Machine-learning estimates for materials that may not exist:

- TiBBi in Cmmm: ML-r2SCAN, quasi-harmonic to first order r²SCAN orientation-averaged coefficient of linear thermal expansion at room temperature 13.1 ppm/°C
- Li2AgSb in F-43m: ML-DFT (r2SCAN) average linear thermal expansion coefficient at room temperature 26.8 ppm/°C
- MnCrSe2 in C2/m: ML-DFT (r2SCAN) average linear thermal expansion coefficient at room temperature 17.5 ppm/°C
- BaRh4P2 in P4/mmm: ML-r2SCAN, quasi-harmonic to first order r²SCAN orientation-averaged coefficient of linear thermal expansion at room temperature 10.8 ppm/°C
- h-ScFeO3: ML-DFT (r2SCAN) average linear thermal expansion coefficient at room temperature 7.6 ppm/°C
- GdNi3 in R-3m: ML-r2SCAN, quasi-harmonic to first order r²SCAN orientation-averaged coefficient of linear thermal expansion at room temperature 11.2 ppm/°C
- La6MgAl5 in C2/c: ML-r2SCAN, quasi-harmonic to first order r²SCAN orientation-averaged coefficient of linear thermal expansion at room temperature 12.7 ppm/°C
- Hf2Sc14GeS19 in Cmmm: ML-r2SCAN+rVV10 average linear thermal expansion coefficient at room temperature 11.4 ppm/°C
- TiSbTe4 in P6_3/mmc: ML-r2SCAN, quasi-harmonic to first order r²SCAN orientation-averaged coefficient of linear thermal expansion at room temperature 15.7 ppm/°C
- CeIn2Si2Ni2 in C222: ML-r2SCAN, quasi-harmonic to first order r²SCAN orientation-averaged coefficient of linear thermal expansion at room temperature 12.7 ppm/°C
- Ni3BiSeS in Immm: ML-r2SCAN+rVV10, quasi-harmonic to first order r²SCAN orientation-averaged coefficient of linear thermal expansion at room temperature 14.0 ppm/°C
- PaCuC2 in P4/nmm: ML-r2SCAN, quasi-harmonic to first order r²SCAN orientation-averaged coefficient of linear thermal expansion at room temperature 8.4 ppm/°C
- Na3As in Pnma: ML-r2SCAN, quasi-harmonic to first order r²SCAN orientation-averaged coefficient of linear thermal expansion at room temperature 36.4 ppm/°C
- Ag3As11 in Cm: ML-r2SCAN+rVV10, quasi-harmonic to first order r²SCAN orientation-averaged coefficient of linear thermal expansion at room temperature 10.1 ppm/°C
- Na2PtCoSi4Ge2 in I4/mmm: ML-r2SCAN, quasi-harmonic to first order r²SCAN orientation-averaged coefficient of linear thermal expansion at room temperature 16.4 ppm/°C
- IrTaO5 in P2/c: ML-r2SCAN+rVV10, quasi-harmonic to first order r²SCAN orientation-averaged coefficient of linear thermal expansion at room temperature 3.9 ppm/°C